Surrogate-model predictions

crystal, symmetry, system, functional, result
monoclinic HfO2, P21/c, C_O-I_O pair, estimated HSE06, binding energy (positive if they attract) (C_O(-2) + I_O(+1) → C_O–I_O(-1)) 1.1 eV
sinoite (Si2N2O), -, substitutional As on the Si sublattice next to substitutional Cl on the O sublattice, ML-HSE06, binding energy (positive if they attract) (between neutral defects) 3.78 eV